A fitted model's guesses for materials that may not exist (not first-principles results).

compound; space group; method; result
BaZr2Si2; P21/m; ML-DFT (r2SCAN); ħω_p,min 1.3 eV
SrCaMgSi₂O₇; P2₁; ML-DFT (r2SCAN); effective e33 along the optimum direction 0.4 C m⁻²
intermetallic Sc₂PtAl; P4/mmm; ML-DFT (r2SCAN); formation enthalpy with spin-orbit coupling -0.9 eV per atom
Ba₄SiSbTe₂; P4/mmm; ML-r²SCAN+rVV10; magnetization M 0.00 Bohr magnetons per atom